Surrogate-model predictions for real and hypothetical materials (not calculations).

InAs/Al0.0625Ga0.9375As0.125Sb0.875 grown on InAs(001) by ML-HSE06 + SOC (remark: this method failed a lab check) => VBO (InAs − Al0.0625Ga0.9375As0.125Sb0.875) -0.52 eV
Br1 F4 P1 (space group P4/nmm), (101) face by ML-r²SCAN+rVV10 => specific surface energy 0.12 J m-2
Ni3V2O8 (space group P-1), (011) surface, from the bulk band edges by ML-HSE06 => E_vac − E_VBM 8.00 eV
Er2Zr2Sn (space group Cmmm), (061) surface by ML-r2SCAN => specific surface energy 1.32 J m-2